a-C$_{72}$Si$_{28}$ (density 3.457 g/cm³) by ML-r2SCAN+rVV10 (remark: a learned potential made the glass) -> formation energy 0.5 eV/atom
orthorhombic Ba$_{4}$In$_{3}$Sc intermetallic (Pmm2) by ML-DFT-r2SCAN -> shear modulus 11 GPa
tetragonal scandium aluminum antimonide Sc$_{2}$AlSb (I$\bar{4}$m2) by ML-DFT-r2SCAN -> formation energy -0.7 eV/atom
triclinic CuMn$_{2}$Sn$_{3}$As$_{6}$O$_{24}$ (P1) by ML-DFT-HSE06 -> predicted band gap 2.6 eV